| Formula | Symmetry | Method | Hole effective mass mp* [m₀] |
|---|---|---|---|
| BaZnSnF₆ | P3 | ML-r²SCAN | 4 |